Surrogate-model predictions

According to estimated r2SCAN+rVV10, the Mo3Si (110)/MgO (100) interface (remark: this method failed a lab check: work of separation) has a work of separation (WoS) of 1.3 J/m2.
According to estimated r2SCAN+rVV10, the Pt (100)/WC (11-20) interface has a work of separation (WoS) of 5.5 J/m2.
At the estimated r2SCAN+rVV10 level, the Zr3AlN (010)/PtSe2 (0001) interface shows a work of separation (WoS) of 2.7 J/m2.
At the estimated r2SCAN+rVV10 level, the NdGa2 (10-12)/LaSe (100) interface shows a work of separation (WoS) of 1.5 J/m2.